These calculated values have been blurred a little, so none is exact

approximate HSE06 run on HfZrO4 (space group Pc), nearest-neighbor pair of La substituting for Zr and Al in place of one Zr atom, an ordered alloy finished: binding energy (positive if they attract) (Al_Zr(-1) + La_Zr(-1) → Al_Zr–La_Zr(-2)) = 0.3 eV
approximate HSE06 run on monoclinic HfO2, Si in place of one Hf atom next to a H_i interstitial finished: binding energy of the pair in charge state -1 = 1.61 eV
approximate HSE06 run on hexagonal La2O3 (space group P-3m1), Ge atom occupying a La site paired with substitutional N on the O sublattice (remark: some electrons of Ge_La–N_O(-4) may be the host's own) finished: binding energy (positive if they attract) (Fermi level at the conduction band's bottom) = 0.59 eV
approximate HSE06 run on zinc-blende GaAs (space group F-43m), complex of sulfur replacing an arsenic atom and selenium replacing an arsenic atom finished: binding energy of the pair in charge state +2 = 0.07 eV